Formula; Functional; Remark; Electron Schottky barrier [eV]
pyrite-type PdSb2(100)/trigonal GaAsO4(0001) contact, fit 3; ML-r2SCAN+rVV10 with HSE06 band edges; this method failed a lab check; 1.32
face-centered cubic Al(110)/rhombohedral Ba3Nb2O8(0001) contact; ML-r2SCAN+rVV10 with HSE06 band edges; this method failed a lab check; 1.20